SrAgLuTe3 (Cmcm) by ML-r2SCAN+rVV10 → formation energy with SOC -1.34 eV/atom
Ag9Al15CaCo6Nd (P3) by ML-DFT-r2SCAN → D_calc 6.20 g/cm^3
Ba2InMgPt4 (P-3m1) by ML-DFT-r2SCAN → unscreened plasma energy (minimum over polarisation directions) 1.81 eV
NiPdTi4 (C2/m) by ML-DFT-r2SCAN → maximum sphere-projected spin moment 0.40 μ_B
Sr4BaIn5 (P4/mmm) by ML-DFT-r2SCAN → mean sound speed 2.10 km/s
a-(Ta2O5)0.308(SiO2)0.496(B2O3)0.195 by ML-r2SCAN+rVV10 (remark: a learned potential made the glass) → average cation CN 4.35
Ga3RuSr (I4mm) by ML-DFT-r2SCAN → ρ × λ (best axis) 13.2 ×10⁻¹⁶ Ω m²
Rh6SbSi2Te3 (C2/m) by ML-r2SCAN+rVV10 → worst-axis ρ0λ 48.1 ×10⁻¹⁶ Ω m²